A fitted model's guesses for real and hypothetical materials (not first-principles results):

- amorphous Ta–Ga–Hf–O (16.7 at.% Ta, 13.8 at.% Ga, 2.3 at.% Hf and 67.2 at.% O): ML-r2SCAN+rVV10 (remark: a learned potential made the glass) per-atom formation energy -2.70 eV atom⁻¹
- amorphous CoTaFeW (atomic ratio Co:Ta:Fe:W = 77:8:8:7): ML-DFT (r2SCAN) (remark: a learned potential made the glass; the modulus is about 15% above a fully relaxed glass's) elastic modulus 170 GPa
- Na2RhCuH6 (P-3m1): ML-DFT (r2SCAN) hole eff. mass 0.96 m0
- RuBiSi (Ima2), (231) facet: ML-RPBE RPBE ΔE_ads(*O) -0.07 eV
- hexagonal CaAgP (101̄0)/SiO₂ (001) (I4̄2d) junction: ML-r2SCAN+rVV10 (remark: this method failed a lab check) work of separation 2.29 J/m²
- Ge₆AsN₇ (P31c): ML-hybrid DFT (HSE06) estimated Eg 3.08 eV
- Pd₇Sn₈CuErTb₇ (Pnma): ML-DFT (r2SCAN) plasma frequency 2.37 eV
- Sn₃Y₅ (P2₁3): ML-DFT (r2SCAN) ΔHf -0.82 eV atom⁻¹
- K7RbTe8As8 (R-3m): ML-DFT (r2SCAN) bulk modulus K 13.9 GPa
- ZnAl₂O₄ (001) (spinel type)/Li (110) interface: ML-r2SCAN+rVV10 with HSE06 band edges electron barrier height 1.14 eV
- ZrO2-terminated BaZrO₃ (001) (cubic perovskite type)/Pd (001) interface: ML-r2SCAN+rVV10 with HSE06 band edges electron barrier height 2.29 eV
- ZnY₄S₃ (I4/mmm), (116) facet: ML-r2SCAN+rVV10 γ_surf 1.02 J/m²
- half-Heusler NbFeSb (110)/matlockite-type PbBrF (001) junction: ML-r2SCAN+rVV10 (remark: this method failed a lab check) work of separation 0.74 J/m²
- GaIn₃Sb₄O₁₆ (Pnma): ML-r2SCAN, quasi-harmonic to first order mean linear thermal expansion coefficient at 300 K from r2SCAN 5.0 ppm/°C
- Rh₃La₃Te₄ (I4̄3d), (411) facet: ML-DFT (r2SCAN) WF 3.53 eV
- amorphous Sb85Mg15 oxynitride with 40% N: ML-DFT (r2SCAN) (remark: a learned potential made the glass) ΔE_form -1.18 eV atom⁻¹